Estimates, from a fitted model

For each compound: ML-estimated band-gap energy [eV]; ML-estimated formation energy [eV/atom]
Rb2.8K0.2Nb2AsSe11 [Cc, #9]: 1.46 -0.80
Dy2Li6S16Ge3Cd4: 3.03 -1.17
Cu1.4Bi0.6O: 1.17 -0.60
Li2Fe2H2O5: 2.31 -1.68
Ba2Ca2Sb2O: 1.04 -1.78
CsTb9(Ba2S9)2: 2.59 -2.38
K0.2Rb0.8S1.87: 2.45 -0.83
K4F3BrO3: 4.80 -1.79
AgZn1.88Mg0.12InS4: 2.35 -0.78
Cu2SnAs2S6: 1.40 -0.32
EuZrS2.7Te0.3: 1.09 -2.02
AgAl(IO3)4: 3.21 -0.69
Na2.4Tl0.6SbSe3: 1.72 -0.81
ordered Hg0.25Cd0.75S: 1.80 -0.63
Pr3B(SO)3: 2.50 -2.87
KMn2SbS6: 1.59 -0.75